Machine-learning estimates, not calculations

At the ML-r2SCAN+rVV10 level, Pm-3n Mo3Si(100) on R-3m BaSiF6(10-10) (remark: this method failed a lab check: work of separation) shows a work of separation of 0.5 J/m².

At the ML-r2SCAN+rVV10 level, RuGa2(001) with a MgI2(0001) overlayer shows a work of separation of 0.4 J/m².

At the ML-r2SCAN+rVV10 level, Pnma NiSi(001) on P42/mnm TiO2(100) (remark: this method failed a lab check: work of separation) shows a work of separation of 1.3 J/m².

According to ML-r2SCAN+rVV10, hexagonal Co(0001) with a PdCoO2(01-15) overlayer has a work of separation of 2.4 J/m².

According to ML-r2SCAN+rVV10, Pt(111) on a NbSi2(11−21) (C40 type) substrate (remark: this method has passed no lab check, and failed one on pairs that react) has a work of separation of 4.7 J/m².

At the ML-r2SCAN+rVV10 level, polar orthorhombic ZrO2(110) with a V3Sn(110) overlayer (remark: this method failed a lab check: work of separation) shows a work of separation of 3.2 J/m².

According to ML-r2SCAN+rVV10, Pnma Ir2Si(010) on Ia-3 Y2O3(110) (remark: this method failed a lab check: work of separation) has a work of separation of 1.3 J/m².

According to ML-r2SCAN+rVV10, Co2AlSi2(11-20) with a TiSe(10-10) overlayer has a work of separation of 1.7 J/m².